These calculated values have been blurred a little, so none is exact

| compound | symmetry | case | theory | remark | result |
|---|---|---|---|---|---|
| m-hafnium dioxide | - | complex formed by a Cu interstitial and a C-for-O substitution | approximate HSE06 hybrid DFT | a level of C_O–Cu_i may be missing | binding energy (positive if they attract) (between neutral defects) 3.69 eV |
| diamond cubic silicon | - | complex formed by a Si self-interstitial and Al at a substitutional site | approximate HSE06 hybrid DFT | Al_Si–Si_i(+2) has rearranged away from the named sites | binding energy (positive if they attract) (Al_Si(-1) + Si_i(+2) + h⁺ → Al_Si–Si_i(+2)) 1.85 eV |
| HfZrO4 | Pc | Sc on Hf's site next to interstitial H, an ordered alloy | approximate HSE06 hybrid DFT | - | binding energy (positive if they attract) (Sc_Hf(-1) + H_i(+1) → Sc_Hf–H_i(0)) 0.37 eV |
| monoclinic gallia | - | complex formed by a Li-for-Ga substitution and a C-for-O substitution | approximate HSE06 hybrid DFT | C_O–Li_Ga(+4) has rearranged away from the named sites | binding energy (positive if they attract) (Fermi level at mid-gap) 5.48 eV |
| 4H-SiC | P63mc | B on Si's site next to a vacancy of C | approximate HSE06 hybrid DFT | - | binding energy (positive if they attract) (B_Si(-1) + v_C(0) → B_Si–v_C(-1)) 1.11 eV |
| monoclinic ZrO2 | P21/c | Ti on Zr's site next to a vacancy of O | approximate HSE06 hybrid DFT | - | binding energy (positive if they attract) (Ti_Zr(-1) + v_O(0) → Ti_Zr–v_O(-1)) 0.21 eV |
| α-Al2O3 | R-3c | Ga on Al's site next to interstitial O | approximate HSE06 hybrid DFT | - | binding energy (positive if they attract) (Ga_Al(0) + O_i(0) → Ga_Al–O_i(0)) 0.14 eV |
| wurtzite aluminum nitride | - | complex formed by a Sc-for-Al substitution and a Ca-for-Al substitution | approximate HSE06 hybrid DFT | - | binding energy (positive if they attract) (Ca_Al(-1) + Sc_Al(0) → Ca_Al–Sc_Al(-1)) -0.03 eV |